Surrogate-model predictions

* orthorhombic NiSi(011)/trigonal Ag2F(01-11): ML-estimated r2SCAN+rVV10 work of interfacial separation 2.2 J/m^2